Machine-learning estimates, not calculations

1. β-Ga2O3 in C2/m, Na on Ga's site next to Si on O's site: ML-estimated HSE06 hybrid DFT (remark: shallow levels aren't counted) transition level above valence band (+2/0) 2.94 eV
2. aluminum nitride AlN, complex formed by a Zr atom occupying an Al lattice site and a Zn atom occupying an Al lattice site: surrogate HSE06 hybrid DFT (remark: shallow levels aren't counted) transition level above valence band (+1/0) 0.4 eV
3. monoclinic HfO2 in No. 14, complex formed by an interstitial vanadium atom and a Nb atom occupying a Hf lattice site: ML-predicted HSE06 hybrid DFT (remark: shallow levels aren't counted) transition level above valence band (+1/0) 3.88 eV
4. alpha-quartz SiO2, complex formed by an interstitial H atom and a Si vacancy defect: ML-HSE06 hybrid DFT (remark: shallow levels aren't counted) transition level above valence band (-1/-2) 4.89 eV